Output of a DFT surrogate for known or invented materials (not simulated directly)

## hexagonal Fr3Gd2Br6Cl3 (space group P-6m2)
ML-r2SCAN+rVV10 results
mh: 2.41 mₑ